Output of a DFT surrogate (not calculations):

[ML-r2SCAN+U shifted to the HSE06 gap] CsSr2Co2F11 (I-4m2): n(E ⊥ c) at 589 nm = 1.52